Neural-network predictions (not calculations).

[ML-r2SCAN meta-GGA] K2CdSiO4 in Pca21, neutral Cd vacancy, Cd-rich: E_form = 5.16 eV
[ML-r2SCAN meta-GGA] Sc2TiPt5B2 in P4/mbm, neutral scandium vacancy defect (VSc), Sc-rich: E_form = 2.96 eV
[ML-r2SCAN+rVV10] Na2GeP2 in Ibam, neutral phosphorus vacancy defect (VP), P-rich: E_form = 1.63 eV
[ML-r2SCAN+rVV10] KTl5Br6 in C2/m, neutral bromine vacancy defect (VBr), Br-rich: E_form = 3.28 eV
[ML-r2SCAN meta-GGA] Ba3RhAs3 in Pnma, neutral As vacancy, As-rich: E_form = 1.95 eV
[ML-r2SCAN meta-GGA] LuHfN2 in R-3m, neutral nitrogen vacancy defect (VN), N-rich: E_form = 4.50 eV
[ML-r2SCAN meta-GGA] V2Pd3Se8 in Pbam, neutral Se vacancy, Se-rich: E_form = 1.95 eV
[ML-r2SCAN meta-GGA] Al(TeO3)F in P21/c, neutral fluorine vacancy defect (VF), F-rich: E_form = 6.31 eV
[ML-r2SCAN meta-GGA] Pd15InBi4 in P4/mmm, neutral Pd vacancy, Pd-rich: E_form = 0.37 eV
[ML-r2SCAN meta-GGA] ScGaWO6 in C2/c, neutral oxygen vacancy defect (VO), O-rich: E_form = 5.11 eV
[ML-r2SCAN meta-GGA] Cs2Al(NO3)5 in P3121, neutral nitrogen vacancy defect (VN), N-rich: E_form = 2.25 eV
[ML-DFT (PBEsol)] Zr5GaBi in Pnma, neutral zirconium vacancy defect (VZr), Zr-rich: E_form = 1.60 eV
[ML-r2SCAN+rVV10] BaTaPo3 in P63/mmc, neutral polonium vacancy defect (VPo), Po-rich: E_form = 1.68 eV
[ML-r2SCAN meta-GGA] RbNaLi6Si8O20 in P1, neutral oxygen vacancy defect (VO), O-rich: E_form = 5.38 eV
[ML-r2SCAN+rVV10] CuAl2Cr3Se8 in R3m, neutral Cu vacancy, Cu-rich: E_form = 0.42 eV
[ML-r2SCAN meta-GGA] La3Cu2Ge3 in Cmcm, neutral germanium vacancy defect (VGe), Ge-rich: E_form = 2.34 eV
[ML-r2SCAN+rVV10] Sc3Ag3Pb8 in Immm, neutral lead vacancy defect (VPb), Pb-rich: E_form = 0.29 eV
[ML-r2SCAN meta-GGA] La16SnSi23O72 in Cm, neutral oxygen vacancy defect (VO), O-rich: E_form = 3.11 eV
[ML-r2SCAN+rVV10] SrTi(GaO3)2 in R-3, neutral oxygen vacancy defect (VO), O-rich: E_form = 5.15 eV
[ML-r2SCAN meta-GGA] Sr2Al2O5 in Ima2, neutral aluminum vacancy defect (VAl), Al-rich: E_form = 10.44 eV
[ML-r2SCAN+rVV10] Sn2As4B7 in R-3m, neutral arsenic vacancy defect (VAs), As-rich: E_form = 3.56 eV
[ML-r2SCAN meta-GGA] Zr6Ni2I in C2/m, neutral iodine vacancy defect (VI), I-rich: E_form = 2.99 eV
[ML-r2SCAN+rVV10] C2H5RbN3O4PS in P-1, neutral phosphorus vacancy defect (VP), P-rich: E_form = 6.40 eV
[ML-r2SCAN meta-GGA] Zn8In8Al7BO32 in Fmm2, neutral Al vacancy, Al-rich: E_form = 11.97 eV